A fitted model's guesses for known or invented materials (not first-principles results)

| crystal | symmetry | functional | conduction-band spin splitting Δc [meV] |
|---|---|---|---|
| tetragonal Cs10CdAs17S9 | P-42m, tetragonal | ML-r2SCAN + spin-orbit coupling | 0.0 |
| Na2FePS4 | P1 | ML-r2SCAN + spin-orbit coupling | 1.4 |
| RbMoF7 | Pa-3 | ML-r2SCAN + spin-orbit coupling | 0.0 |
| monoclinic Hg2PaF7 | Cc, monoclinic | ML-r2SCAN + spin-orbit coupling | 5.7 |